Neural-network predictions for materials that may not exist (not calculations)

| Formula | Functional | Remark | Static dielectric constant |
|---|---|---|---|
| 71GeO₂·16.8Ga₂O₃·12.3K₂O glass | ML-r2SCAN meta-GGA | a learned potential made the glass | 7.7 |
| 41.9SiO₂·19.8In₂O₃·38.3SnO₂ glass | ML-r2SCAN meta-GGA | a learned potential made the glass | 10.8 |
| Ge₂₄P₁₅Te₁₅Se₄₆ glass | ML-r2SCAN meta-GGA | a learned potential made the glass | 11.9 |
| 38.4ZrO₂·29.4SnO₂·13In₂O₃·19.2HfO₂ glass | ML-r2SCAN meta-GGA | a learned potential made the glass | 18.3 |
| amorphous Hf73C27 oxide | ML-r2SCAN meta-GGA | a learned potential made the glass | 15.1 |
| 70La₂O₃·30Sc₂O₃ glass | ML-r2SCAN meta-GGA | a learned potential made the glass | 25.1 |
| amorphous In80Si20 oxide | ML-r2SCAN meta-GGA | a learned potential made the glass | 13.7 |
| amorphous Ge20In12S45Te23 | ML-r2SCAN meta-GGA | a learned potential made the glass | 14.5 |
| 84.2SnO₂·5.3In₂O₃·10.5WO₃ glass | ML-r2SCAN meta-GGA | a learned potential made the glass | 14.9 |
| 51.5Nb₂O₅·30.3ZrO₂·18.2TiO₂ glass | ML-r2SCAN meta-GGA | a learned potential made the glass | 24.0 |
| amorphous As22In13Se65 | ML-r2SCAN meta-GGA | a learned potential made the glass | 14.5 |
| 74.2SiO₂·25.8Nb₂O₅ glass | ML-r2SCAN meta-GGA | a learned potential made the glass | 8.0 |
| amorphous Zr87Ga13 oxide | ML-r2SCAN meta-GGA | a learned potential made the glass | 22.5 |
| Si₀.₄Al₀.₃Hf₀.₃O₁.₂₃₃N₀.₄₁₁ glass | ML-r2SCAN meta-GGA | a learned potential made the glass | 10.5 |
| 83Ga₂O₃·17In₂O₃ glass | ML-r2SCAN meta-GGA | a learned potential made the glass | 12.1 |
| 32.6Sc₂O₃·22.5Ta₂O₅·45HfO₂ glass | ML-r2SCAN meta-GGA | a learned potential made the glass | 20.0 |